Estimates for ideal, clean interfaces

Compound & Method & Remark & Work of separation [J/m²] \\
\hline
ZnAl$_2$O$_4$(100) (Fd$\bar{3}$m) on a ScF$_3$(100) (Pm$\bar{3}$m) substrate & ML-estimated r2SCAN+rVV10 & - & 2.49 \\
Y$_3$Ge$_5$(010) (Fdd2) on an ErAs(100) (Fm$\bar{3}$m) substrate & ML-estimated r2SCAN+rVV10 & - & 1.16 \\
CsS(101) (Immm) on a GaN(11$\bar{2}$0) (P6$_3$mc) substrate & ML-estimated r2SCAN+rVV10 & - & 0.53 \\
Au(001) deposited on rock salt-type LiF(001) & ML-estimated r2SCAN+rVV10 & this method failed a lab check: a work of adhesion's change between two substrates & 0.46 \\